the GeH homobilayer was studied in ML-r²SCAN+rVV10 (remark: this method failed a lab check), where its work of separation equals 0.219 J/m².